Estimates from a network trained on simulations.

When Y2ZnAs3Ir3Rh (#2) is calculated with ML-DFT (r2SCAN), the interband ε2 (1 eV) is 25.
When Rh3Ge (#139) is calculated with ML-DFT (r2SCAN), the interband ε2 (1 eV) is 53.
We ran ML-r2SCAN+rVV10 on Sr2Au3Si4 (Fmmm) and found that its interband ε2 (1 eV) is 28.
When MgIn8Ga2 (C2/m) is calculated with ML-DFT (r2SCAN), the interband ε2 (1 eV) is 84.
When Sr4Y (#87) is calculated with ML-DFT (r2SCAN), the interband ε2 (1 eV) is 26.
We ran ML-DFT (r2SCAN) on Sr3Ir8B6 (Fmmm) and found that its interband ε2 (1 eV) is 20.
When MgHf4InSe2 (#187) is calculated with ML-DFT (r2SCAN), the interband ε2 (1 eV) is 29.
When LaBi2Sb2 (Cmcm) is calculated with ML-r2SCAN+rVV10, the interband ε2 (1 eV) is 39.
When Mg2CoPd (#225) is calculated with ML-DFT (r2SCAN), the interband ε2 (1 eV) is 39.
We ran ML-DFT (r2SCAN) on Ca2Zr4AlN3 (#2) and found that its interband ε2 (1 eV) is 23.
We ran ML-DFT (r2SCAN) on Ca2Pd2Al (I212121) and found that its interband ε2 (1 eV) is 37.
We ran ML-DFT (r2SCAN) on Sc2Ag3Au (#99) and found that its interband ε2 (1 eV) is 14.
We ran ML-DFT (r2SCAN) on Ca2Ru2SnSi (#99) and found that its interband ε2 (1 eV) is 23.
When LaYMg4In3Sn3 (#5) is calculated with ML-DFT (r2SCAN), the interband ε2 (1 eV) is 44.
When Y2Ga (Cmcm) is calculated with ML-DFT (r2SCAN), the interband ε2 (1 eV) is 28.
When Sr2MnRh4Sb3 (#115) is calculated with ML-DFT (r2SCAN), the interband ε2 (1 eV) is 30.